Surrogate-model predictions

## diamond cubic Si (Fd-3m), Ag on Si's site next to interstitial Be
estimated HSE06 results
binding energy (positive if they attract) (Fermi level at the conduction band's bottom): 1.46 eV

## wurtzite AlN (#186), Fe dopant on an Al site complexed with the Al vacancy (Fe(Al)–V(Al))
ML-HSE06 results
remark: shallow levels aren't counted
transition level above valence band (-1/-2): 2.38 eV

## sinoite (Si₂N₂O), S dopant on a N site complexed with a Li interstitial defect (S(N)–Liᵢ)
ML-predicted HSE06 results
remark: shallow levels aren't counted
transition level above valence band (0/-2): 6.12 eV

## diamond-cubic Ge (#227), Pd on a lattice site complexed with a F interstitial defect (Pd(Ge)–Fᵢ)
surrogate HSE06 results
binding energy (positive if they attract) (Pd_Ge(+1) + F_i(-1) → Pd_Ge–F_i(0)): 0.65 eV

## beta-Ga2O3 (C2/m), N on O's site next to Sc on Ga's site
surrogate HSE06 results
remark: shallow levels aren't counted
transition level above valence band (+2/+1): 1 eV

## BeO (P63mc), I migration by the vacancy mechanism, wurtzite, on O's site, paired with a vacancy of O, charge +3
ML-predicted HSE06 results
migration barrier: 3.5 eV

## SiC (P63mc), Cr migration by the interstitial mechanism, 4H, charge +2
ML-r²SCAN results
migration barrier: 3.17 eV

## HfO2 (Pca21), Y on Hf's site next to interstitial Ni
ML-HSE06 results
remark: shallow levels aren't counted
transition level above valence band (0/-1): 3.43 eV

## rock salt MgO (#225), diffusion of Mg-site Nb via Mg vacancies, singly negative
surrogate r²SCAN results
migration barrier: 3.18 eV

## rock salt TaC (#225), diffusion of Ta-site Sc via Ta vacancies
ML-predicted r²SCAN results
migration barrier: 4.91 eV

## rutile TiO₂ (#136), diffusion of O-site Se via O vacancies, doubly positive
ML-r²SCAN results
migration barrier: 2.07 eV

## In2O3 (Ia-3), Ga migration by the interstitial mechanism, bixbyite, charge +3
estimated HSE06 results
migration barrier: 1.06 eV